Estimated by a model fitted to DFT

ML-estimated r2SCAN+rVV10 run on TiN(100) with a MgPd(110) overlayer finished: W_sep = 1.59 J m⁻²
ML-estimated r2SCAN+rVV10 run on hexagonal Co(10-10) with a Pd(110) overlayer finished: W_sep = 4.11 J m⁻²
ML-estimated r2SCAN+rVV10 run on Cu3Ge(100) with a CoSn(0001) overlayer finished: W_sep = 3.48 J m⁻²
ML-estimated r2SCAN+rVV10 run on Er(0001) with a Dy(10-11) overlayer finished: W_sep = 2.2 J m⁻²
ML-estimated r2SCAN+rVV10 run on PdCu3(110) with a Ru2Si(010) overlayer finished: W_sep = 3.53 J m⁻²
ML-estimated r2SCAN+rVV10 run on CsAgO(110) with a ZrGe2(021) overlayer (remark: this method failed a lab check: work of separation) finished: W_sep = 0.55 J m⁻²
ML-estimated r2SCAN+rVV10 run on I-43d Th3Sb4(110) on F-43m ScPtSb(110) finished: W_sep = 1.78 J m⁻²
ML-estimated r2SCAN+rVV10 run on Ga(001) with a ZrH2(101) overlayer finished: W_sep = 1.81 J m⁻²
ML-estimated r2SCAN+rVV10 run on Fm-3m Li2Se(111) on I4/mcm RbN3(100) finished: W_sep = 0.43 J m⁻²
ML-estimated r2SCAN+rVV10 run on BaZrO3(100) with an Ag3PO4(100) overlayer finished: W_sep = 1.6 J m⁻²
ML-estimated r2SCAN+rVV10 run on BaGeO3(001) with a ScB2(0001) overlayer (remark: this method failed a lab check: work of separation) finished: W_sep = 1.12 J m⁻²
ML-estimated r2SCAN+rVV10 run on Nb2C(201) with an YMg(110) overlayer finished: W_sep = 3.2 J m⁻²
ML-estimated r2SCAN+rVV10 run on Pm-3n Nb3Sn(111) on P21/m Ir4Si5(100) finished: W_sep = 3.48 J m⁻²
ML-estimated r2SCAN+rVV10 run on Pm-3m CoGa(110) on Pm-3m MgAu(111) finished: W_sep = 2.24 J m⁻²
ML-estimated r2SCAN+rVV10 run on PtIn2(111) with a Cs(110) overlayer finished: W_sep = 0.76 J m⁻²
ML-estimated r2SCAN+rVV10 run on InP(111)B with a Sb2Te(0001) overlayer (remark: this method failed a lab check: work of separation) finished: W_sep = 0.38 J m⁻²
ML-estimated r2SCAN+rVV10 run on TaIrTe4(001) with a ThN(111) overlayer finished: W_sep = 2.08 J m⁻²
ML-estimated r2SCAN+rVV10 run on RbAgO(110) with a Fe3Al(100) overlayer (remark: this method failed a lab check: work of separation) finished: W_sep = 1.4 J m⁻²
ML-estimated r2SCAN+rVV10 run on P21/c Pt5Se4(001) on P6222 NbSi2(10-10) finished: W_sep = 2.8 J m⁻²
ML-estimated r2SCAN+rVV10 run on Mo(110)/C-terminated antiperovskite-structured Ti3AlC(111) stack (remark: this method has passed no lab check, and failed one on pairs that react) finished: W_sep = 5.39 J m⁻²
ML-estimated r2SCAN+rVV10 run on cubic HfO2(111) with a ZrW2(111) overlayer (remark: this method failed a lab check: work of separation) finished: W_sep = 2.03 J m⁻²
ML-estimated r2SCAN+rVV10 run on LiPd(0001) with a Ti5Al2C3(0001) overlayer finished: W_sep = 4.46 J m⁻²
ML-estimated r2SCAN+rVV10 run on Au(001) on Mo-ended Mo3Si(001) (A15 structure) (remark: this method has passed no lab check, and failed one on pairs that react) finished: W_sep = 3.23 J m⁻²
ML-estimated r2SCAN+rVV10 run on OsP2(010) with a Cs(110) overlayer (remark: this method failed a lab check: work of separation) finished: W_sep = 1.17 J m⁻²